Calculated results with some random noise added

[approximate HSE06] monoclinic HfO2 [P21/c], complex of the Li_i defect and Si substituting for Hf at nearest-neighbour separation: pair binding energy for a Fermi level at mid-gap = 1.11 eV
[approximate HSE06] alpha-GaN, Mg on the Ga sublattice as a nearest neighbour of Be occupying one Ga site: binding energy (positive if they attract) (between neutral defects) = 0.12 eV
[approximate HSE06] α-quartz SiO2, boron at a silicon site paired with a hydrogen atom at an interstitial site: neutral binding energy = 6.62 eV
[approximate HSE06] corundum (Al2O3), Ti_Al-Y_Al pair: Fermi-level-dependent binding energy at the conduction band's bottom = 0.45 eV
[approximate HSE06] InGaZnO4 [P2/m], N in place of one O atom paired with an In vacancy, an ordered alloy (remark: the host may rearrange around v_In(0)): binding energy of the 0 complex = 2.79 eV
[approximate HSE06] 4H-SiC, P on the Si sublattice and an interstitial O atom side by side: binding energy (positive if they attract) (Fermi level at the conduction band's bottom) = 1.08 eV
[approximate HSE06] monoclinic ZrO2, Y_Zr-Y_Zr complex: binding energy (positive if they attract) (Y_Zr(0) + Y_Zr(0) → Y_Zr–Y_Zr(0)) = 1.4 eV
[approximate HSE06] 2H-MoS2 [P63/mmc], Nb_Mo-H_i complex: energy released by the reaction Nb_Mo(-1) + H_i(+1) → Nb_Mo–H_i(0) = 0.35 eV
[approximate HSE06] Si-I, Fe_i interstitial beside substitutional Ge on the Si sublattice: neutral binding energy = -0.44 eV
[approximate HSE06] zinc-blende InP, nearest-neighbour configuration of a vacant In site and Mg at a site normally held by In (remark: Mg_In–v_In(0) can rearrange into a lower defect; the host may rearrange around Mg_In–v_In(0); Mg_In–v_In can rearrange into a lower defect; v_In(0) can rearrange into a lower defect; the host may rearrange around v_In(0); v_In can rearrange into a lower defect): binding energy for all-neutral constituents = 1.76 eV
[approximate HSE06] hafnon (HfSiO4), V_Hf-H_i pair: energy lowering upon pairing, v_Hf(-2) + H_i(+1) → v_Hf–H_i(-1) = 2.37 eV
[approximate HSE06] β-Ga2O3 [C2/m], 1NN complex of the Al_Ga substitutional defect with substitutional Li on the Ga site: binding energy (positive if they attract) (Al_Ga(0) + Li_Ga(-1) → Al_Ga–Li_Ga(-1)) = -0.46 eV
[approximate HSE06] hexagonal BN, Be replacing a B atom next to a V_B vacancy (remark: Be_B–v_B(-4) may not be converged; Be_B–v_B can rearrange into a lower defect; v_B(-3) may not be converged; v_B can rearrange into a lower defect): binding energy when E_F lies at the conduction band's bottom = -1.18 eV
[approximate HSE06] bixbyite In2O3, single F interstitial adjacent to Mo occupying one In site (remark: F_i can rearrange into a lower defect): binding energy (positive if they attract) (between neutral defects) = 2.82 eV
[approximate HSE06] rhombohedral perovskite LaAlO3, single O vacancy adjacent to a vacancy left by a missing La atom: binding energy for v_La(-3) + v_O(0) → v_La–v_O(-3) = -0.1 eV
[approximate HSE06] Hf0.5Zr0.5O2 in hafnia's polar orthorhombic form, with Hf and Zr in alternate (001) planes, La on Zr's site next to a vacancy of O: fixed-charge binding energy (q = 0) = 1.2 eV